Task: estimate the ML-r²SCAN+rVV10 with HSE06 band edges result for the P4mm PbTiO3(100)/Fm-3m MgO(100) heterojunction.
Answer: valence offset (film less substrate) 0.94 eV

Task: estimate the ML-r²SCAN+rVV10 with HSE06 band edges result for N_Se in monoclinic RbBSe3 (No. 14) (growth conditions giving the lowest defect formation energy) (remark: further charges may be stable).
Answer: formation energy with Fermi level in mid gap 2.58 eV

Task: estimate the ML-GGA-PBEsol result for the (0001) face of hexagonal BiHfMg14 (No. 187).
Answer: surface energy 0.61 J/m2

Q: What does ML-r²SCAN with HSE06's shift give for amorphous Ag12La12S76 (remark: a learned potential made the glass; this method failed a lab check)?
A: The estimated Tauc gap is 1.67 eV.

Task: estimate the ML-r²SCAN+rVV10 result for tetragonal Zn4KAs3 (No. 123).
Answer: bulk modulus 42.7 GPa

Q: What does ML-r2SCAN meta-GGA give for monoclinic Zn3Sr4SO6 (No. 5)?
A: The static permittivity is 13.9.

Q: What does ML-r²SCAN with HSE06 band edges give for AlN(000-1) covered by LaGe (remark: this method failed a lab check)?
A: The electron barrier is 2.83 eV.

Q: What does ML-r2SCAN meta-GGA give for the (20-1) surface of MgB2S4O16 (C2/c) (from the bulk band edges)?
A: The ionization energy is 10.13 eV.

Task: estimate the ML-r2SCAN meta-GGA result for Sn and Nb on each other's sites in hexagonal SnFe3Nb2 (No. 194) (charge: 0).
Answer: energy to exchange two nearby atoms 1.08 eV

Task: estimate the ML-r2SCAN meta-GGA result for the (101) face of orthorhombic RuO3 (No. 71).
Answer: work function 6.58 eV

Q: What does ML-r²SCAN+rVV10 give for amorphous Si0.5La0.26Zr0.16B0.08OxNy (N/(N+O) = 0.5) (remark: a learned potential made the glass)?
A: The Young's modulus is 109 GPa.

Q: What does ML-r2SCAN meta-GGA give for trigonal Ni2GePt3Au2 (No. 156)?
A: The bulk modulus is 189 GPa.

Q: What does ML-r²SCAN+U give for tetragonal Mn2ErBaO5 (No. 129)?
A: The plasma frequency is 1.63 eV.

Q: What does ML-r²SCAN+rVV10 give for monoclinic Al2Be2CsSbTe4 (No. 5)?
A: The bulk modulus is 33.4 GPa.

Q: What does ML-r²SCAN with HSE06 band edges give for c-BN(001) covered by PtIn2 (remark: this method failed a lab check)?
A: The electron barrier is 3.27 eV.

Task: estimate the ML-HSE06 hybrid DFT result for monoclinic SrPbRb2Cl8 (No. 10).
Answer: estimated band gap 2.30 eV

Task: estimate the ML-r²SCAN+rVV10 result for C22H16Cu4P14O12 (P-1).
Answer: hole mass 6.5 m_e

Q: What does ML-r2SCAN meta-GGA give for the (101) face of orthorhombic PtRh2V3 (No. 74)?
A: The surface energy is 2.49 J/m2.

Task: estimate the ML-r2SCAN meta-GGA result for orthorhombic In2Ba3P4 (No. 58) (at a temperature of 300 K).
Answer: isotopically pure lattice thermal conductivity 2.06 W/(m K)

Task: estimate the ML-r2SCAN meta-GGA result for amorphous Ta2O5-doped SiO2 (18.3 mol% Ta2O5) (remark: a learned potential made the glass).
Answer: estimated gap with tail states 4.17 eV

Q: What does ML-HSE06 + SOC give for In0.0625Ga0.9375As/In0.25Ga0.75Sb on GaSb(001) (remark: this method failed a lab check)?
A: The hole barrier from the first layer into the second is -0.35 eV.

Task: estimate the ML-r²SCAN with HSE06 band edges result for N on Si's site in Si8C6O7 (P-31m) (remark: further charges may be stable).
Answer: transition level above valence band (0/-1) 2.09 eV

Task: estimate the ML-r²SCAN+rVV10 result for Ba2AuFeS5 (Cmc21) (remark: without LO-TO splitting).
Answer: top optical phonon 390 cm-1

Q: What does ML-r²SCAN+rVV10 give for monolayer ZrSe2 in contact with Cu3Au(111)?
A: The unrelaxed work of separation is 0.89 J/m².

Q: What does ML-r²SCAN+rVV10 give for amorphous Si64Hf36 oxynitride with 47% N (remark: a learned potential made the glass)?
A: The Young's modulus is 146 GPa.

Q: What does ML-r2SCAN meta-GGA give for the (10-1) face of monoclinic Sn2Tl2In2Ba (No. 6)?
A: The surface energy is 0.39 J/m2.

Q: What does ML-r2SCAN meta-GGA give for YRh5 on InGaAs2(001)?
A: The interface energy is -0.66 J/m².

Q: What does ML-r²SCAN+rVV10 give for the I4/mmm Cs2HgO2(001)/Pnma Ca2Ge(001) interface (remark: this method failed a lab check)?
A: The work of separation is 0.67 J/m².

Q: What does ML-r2SCAN meta-GGA give for Be dissolved in Cu at 900 K?
A: The free energy of segregation to grain boundaries is -0.39 eV.

Task: estimate the ML-r²SCAN+rVV10 with HSE06 band edges result for the P21/c Ca3WO6(010)/Fm-3m CdF2(110) heterojunction.
Answer: valence offset (film less substrate) 2.48 eV

Task: estimate the ML-r2SCAN meta-GGA result for orthorhombic PbTi3C (No. 62).
Answer: energy of formation -0.54 eV/atom

Q: What does ML-r²SCAN+rVV10 with HSE06 band edges give for Al(111) on SrF2(111) (fluorite structure)?
A: The electron barrier is 2.43 eV.